Estimates for ideal, clean interfaces

I4/mcm Ni2B(211) on P6322 Ni3N(11-21)
functional: surrogate r2SCAN+rVV10
ideal work of separation: 3.91 J/m²

Ti3AlC (111)/LaPb3 (100) interface
functional: surrogate r2SCAN+rVV10
ideal work of separation: 2.34 J/m²

Pb (111) deposited on BiOCl (001)
functional: surrogate r2SCAN+rVV10
remark: this method failed a lab check: a work of adhesion's change between two substrates
ideal work of separation: 0.33 J/m²

Th (110)/Zr2Se (110) interface
functional: surrogate r2SCAN+rVV10
ideal work of separation: 2.47 J/m²

Fe3Al2Si4 (001)/Mo (100) interface
functional: surrogate r2SCAN+rVV10
ideal work of separation: 5.04 J/m²

SrCu2O2 (100)/4H SiC (11-20) interface
functional: surrogate r2SCAN+rVV10
ideal work of separation: 2.53 J/m²

hexagonal Co (10-10)/Cs (110) interface
functional: surrogate r2SCAN+rVV10
ideal work of separation: 1.09 J/m²

Ta2Si (112)/BaAgSb (0001) interface
functional: surrogate r2SCAN+rVV10
remark: this method failed a lab check: work of separation
ideal work of separation: 1.52 J/m²

TiIr3 (110)/LiBr (110) interface
functional: surrogate r2SCAN+rVV10
remark: this method failed a lab check: work of separation
ideal work of separation: 1.09 J/m²

Ba3SnO (110)/LaMg3 (100) interface
functional: surrogate r2SCAN+rVV10
ideal work of separation: 0.93 J/m²

ZrB12 (100)/NdZn (100) interface
functional: surrogate r2SCAN+rVV10
ideal work of separation: 3.77 J/m²

Pm-3m MgAu(100) on Fm-3m PtIn2(111)
functional: surrogate r2SCAN+rVV10
ideal work of separation: 1.7 J/m²

Au (110)/MgAg (111) interface
functional: surrogate r2SCAN+rVV10
ideal work of separation: 3.06 J/m²

P63/mmc Ta3AlC2(0001) on Pnma SrCO3(001)
functional: surrogate r2SCAN+rVV10
remark: this method failed a lab check: work of separation
ideal work of separation: 1.07 J/m²

Ti5Si4 (100)/LaSn3 (111) interface
functional: surrogate r2SCAN+rVV10
ideal work of separation: 2.22 J/m²

tetragonal YSi2 (001)/cubic LaAlO3 (110) interface
functional: surrogate r2SCAN+rVV10
remark: this method failed a lab check: work of separation
ideal work of separation: 1.22 J/m²

NbB (001)/hexagonal NbN (10-11) interface
functional: surrogate r2SCAN+rVV10
ideal work of separation: 3.79 J/m²

Ac (111)/hexagonal NbN (10-10) interface
functional: surrogate r2SCAN+rVV10
ideal work of separation: 2.74 J/m²

Sc (0001) deposited on NbC (001)
functional: surrogate r2SCAN+rVV10
remark: this method has passed no lab check, and failed one on pairs that react
ideal work of separation: 3.17 J/m²

Sc (0001) deposited on YF3 (111)
functional: surrogate r2SCAN+rVV10
remark: this method failed a lab check: a work of adhesion's change between two substrates
ideal work of separation: 1.22 J/m²

Si (111)/InGaO3 (10-12) interface
functional: surrogate r2SCAN+rVV10
ideal work of separation: 2.42 J/m²

HfRu (100)/BiCuS2 (001) interface
functional: surrogate r2SCAN+rVV10
remark: this method failed a lab check: work of separation
ideal work of separation: 3.43 J/m²

PdCoO2 (01-12)/Na (110) interface
functional: surrogate r2SCAN+rVV10
ideal work of separation: 1.59 J/m²

Hf (0001) deposited on α-silicon nitride-structured Si3N4 (0001)
functional: surrogate r2SCAN+rVV10
remark: this method failed its lab check
ideal work of separation: 3.4 J/m²

CoSn (20-21)/FePt (101) interface
functional: surrogate r2SCAN+rVV10
ideal work of separation: 3.12 J/m²

PrOCl (001)/ScTaO4 (110) interface
functional: surrogate r2SCAN+rVV10
ideal work of separation: 0.39 J/m²

Ti3AlN (110)/Al (110) interface
functional: surrogate r2SCAN+rVV10
ideal work of separation: 4.51 J/m²

Ir (100)/ErAs (100) interface
functional: surrogate r2SCAN+rVV10
ideal work of separation: 3.28 J/m²

Tc (0001)/InS (010) interface
functional: surrogate r2SCAN+rVV10
remark: this method failed a lab check: work of separation
ideal work of separation: 2.94 J/m²

Pnma Pt3Ge2(100) on P-3m1 Ho2O2Se(0001)
functional: surrogate r2SCAN+rVV10
remark: this method failed a lab check: work of separation
ideal work of separation: 1.28 J/m²

NbGe2 (10-10)/Zr5Al3C (10-10) interface
functional: surrogate r2SCAN+rVV10
ideal work of separation: 3.01 J/m²

ZrSiSe (001)/CrGeTe3 (0001) interface
functional: surrogate r2SCAN+rVV10
remark: this method failed a lab check: work of separation
ideal work of separation: 0.3 J/m²